{"formula": "amorphous Si46Ta38Y16 oxide", "xc": "ML-r2SCAN", "remark": "a learned potential made the glass", "predicted band gap Eg including band-tail states [eV]": 3.97}